a Mo₃Si contact on AlGaN₂(0001) was studied in ML-r2SCAN with HSE06 band edges (remark: this method failed a lab check), where its electron barrier equals 1.6 eV.
Within ML-r2SCAN with HSE06 band edges, a ScNi₂ contact on 6H-SiC(0001) (remark: this method failed a lab check) is found to have an electron barrier of 1.2 eV.
a BeCu contact on AlGaN₂(0001) was studied in ML-r2SCAN with HSE06 band edges (remark: this method failed a lab check), where its electron barrier equals 1.2 eV.
ZrCr2 on AlSb(001) was studied in ML-r2SCAN with HSE06 band edges (remark: this method failed a lab check), where its electron barrier equals 0.9 eV.
a TiCu contact on InAlP₂(001) was studied in ML-r2SCAN with HSE06 band edges (remark: this method failed a lab check), where its electron barrier equals 1.0 eV.
a HfSi contact on ZnO(0001̄) was studied in ML-r2SCAN with HSE06 band edges (remark: this method failed a lab check), where its electron barrier equals 0.1 eV.
Within ML-r2SCAN with HSE06 band edges, a Nb₃Pt contact on Si(001), with C segregated at the interface (remark: this method failed a lab check) is found to have an electron barrier of 0.4 eV.
Within ML-r2SCAN with HSE06 band edges, PtTe2 on ZnTe(001) (remark: this method failed a lab check) is found to have an electron barrier of 1.6 eV.
PdCu3 on SiGe(110) was studied in ML-r2SCAN with HSE06 band edges (remark: this method failed a lab check), where its electron barrier equals 0.7 eV.
a NiGe contact on diamond(001) was studied in ML-r2SCAN with HSE06 band edges (remark: this method failed a lab check), where its electron barrier equals 4.6 eV.
Within ML-r2SCAN with HSE06 band edges, an ErBi contact on AlGaN₂(0001̄) (remark: this method failed a lab check; 4f levels left out) is found to have an electron barrier of 1.6 eV.
a TaIr contact on Ge(001) was studied in ML-r2SCAN with HSE06 band edges (remark: this method failed a lab check), where its electron barrier equals 0.5 eV.